Learned estimates of DFT results for possibly hypothetical materials

## Ti$_4$As$_3$ (space group I$\bar{4}$3d, #220)
ML-r2SCAN results
ρ(300 K): 110 μΩ·cm

## Zr$_2$CeN$_3$ (space group P$\bar{3}$m1, #164)
ML-r2SCAN results
ρ(300 K): 25.7 μΩ·cm